compound & space group & case & theory & remark & result \\
\hline
Au(001) on B2O3(01−11) (trigonal boria structure) & - & - & ML-r2SCAN+rVV10 with HSE06 band edges & - & electron barrier 3.67 eV \\
(10-13) Zr$_2$Nb$_6$Al$_{11}$ surface & P-6m2, no. 187 & - & ML-r2SCAN meta-GGA & - & surface energy 2.02 J/m² \\
(01-18) KAlCr$_4$W$_2$O$_{14}$ surface & R-3m, no. 166 & from the bulk band edges & ML-r2SCAN meta-GGA & - & ionization potential 6.25 eV \\
SrCa$_5$Te$_6$ & C2/m, no. 12 & Te vacancy & ML-r2SCAN+rVV10 with HSE06 band edges & further charges may be stable & transition level above valence band (+1/0) 1.95 eV \\
CaSiF6·2H2O & P21/c & - & ML-r2SCAN meta-GGA & - & mean electron effective mass 0.57 electron masses \\
CaSc$_2$O$_4$ & Pnma, no. 62 & - & ML-HSE06 hybrid DFT & - & formation energy -3.55 eV per atom \\
amorphous Si-Ti-Ta-Hf-O (cation ratio Si:Ti:Ta:Hf = 39:30:21:10) & - & - & ML-r2SCAN with HSE06's shift & a learned potential made the glass; this method failed a lab check & estimated Tauc gap 4.53 eV \\
Li$_{2}$RbPO$_{4}$ & Pna2$_{1}$ & - & ML-r2SCAN meta-GGA & - & static dielectric constant 6.6 \\